Calculated results with some random noise added

compound; space group; case; method; remark; result
alpha-Al2O3; R-3c; C on O's site next to Zr on Al's site; approximate HSE06; -; ε(0/-1) referenced to the valence band edge 4.31 eV
α-quartz SiO2; -; As at a Si site next to P substituting for Si; approximate HSE06; the host may rearrange around As_Si–P_Si(0); ε(+2/0) − E_V 2.93 eV
HfO2; Pca21; O vacancy beside Sc on the Hf site; approximate HSE06; -; binding energy of the 0 complex 0.86 eV
HfSiO4; I41/amd; La on Hf's site next to La on Hf's site; approximate HSE06; -; binding energy (positive if they attract) (La_Hf(0) + La_Hf(+1) → La_Hf–La_Hf(+1)) -0.3 eV
wurtzite AlN; -; one S atom in place of a host N atom with Sc on the Al sublattice as its nearest neighbour; approximate HSE06; -; ε(+1/0) above the valence band maximum 5.23 eV
wurtzite GaN; -; lithium replacing a gallium atom paired with silicon in place of one gallium atom; approximate HSE06; -; complex binding energy with E_F at the conduction band's bottom 0.98 eV
zircon (ZrSiO4); -; N at an O site paired with a missing O atom; approximate HSE06; N_O–v_O(+1) has rearranged away from the named sites; location of ε(+2/+1) above the valence band edge 0.83 eV
rutile GeO2; P42/mnm; first-neighbour pair formed by N substituting for O and N substituting for O; approximate HSE06; -; transition level above valence band (-1/-2) 2.88 eV